# Neural-network predictions (not simulated directly)

ML-r2SCAN run on Ti3Sc on amorphous Al2O3 (remark: a learned potential made the glass; this method failed a lab check) finished: WF_eff = 3.55 eV
ML-r2SCAN run on CaNiO2 (space group P4/mmm, #123) finished: orientation-averaged linear expansion coefficient α(300 K) = 12.5 ×10⁻⁶ K⁻¹
ML-r2SCAN+rVV10 run on NiAl(110) on WB(112) (remark: this method failed a lab check) finished: separation work = 3.47 J m-2
ML-r2SCAN run on Rb6Ba2SrI12 (space group R-3, #148), (11-20) surface finished: γ_surf = 0.13 J m-2
an ML model of the study of adsorption in HSE06 (starting from r2SCAN's structures) run on Rh (space group Fm-3m), (111) surface finished: hybrid-DFT (HSE06) adsorption energy for *S = -2.18 eV
ML-r2SCAN+rVV10 run on 1L ZrSe3 contacted by HfSiS finished: unrelaxed work of separation W_sep = 0.34 J m-2
ML-HSE06 run on Rb2Zn3S6O16 (space group P-3m1, #164) finished: predicted band gap = 5.76 eV
ML-r2SCAN run on Rh13S14 (space group Pm, #6) finished: formation enthalpy = -0.58 eV/atom
ML-r2SCAN+rVV10 run on TiN(001) on Si-terminated V3Si(111) (remark: this method failed a lab check) finished: separation work = 2.57 J m-2
ML-HSE06 + spin-orbit coupling run on Ga0.5In0.5P–In0.125Al0.3125Ga0.5625As heterointerface, (110) orientation, at the in-plane lattice constant of InP (remark: this method failed a lab check) finished: barrier height for holes going from the first layer to the second layer = -0.24 eV
ML-r2SCAN with hybrid band edges run on amorphous Si0.8La0.2O1.9 on Si (remark: a learned potential made the glass; this method failed a lab check) finished: barrier height for electrons going from the semiconductor to the insulator = 2.67 eV
ML-r2SCAN+D3 run on a-Ge23Se54Ta6Te17 (remark: a learned potential made the glass) finished: ΔE_f = -0.18 eV/atom
ML-r2SCAN and r2SCAN+rVV10 run on Mn2ZnFeTe4 (space group Fdd2) finished: electronic contribution to the dielectric constant = 8.4
ML-r2SCAN+rVV10 run on amorphous Nb81Ta15Pb4 oxide (remark: a learned potential made the glass) finished: energy of formation = -2.84 eV/atom
ML-r2SCAN+rVV10 run on Ni3CuP8 (space group C2/m, #12), neutral phosphorus-site vacancy (VP), P-rich finished: ΔE_f = 1.25 eV
ML-r2SCAN run on TlPrSn3Se5 (space group R3m, #160) (remark: 4f levels left out) finished: predicted band gap = 0.70 eV